Estimated by a model fitted to DFT

| Compound | Space group | Case | Functional | Migration barrier [eV] |
|---|---|---|---|---|
| In2O3 | Ia-3 | +3 state of interstitially diffusing Br, bixbyite | ML-estimated r2SCAN | 1.46 |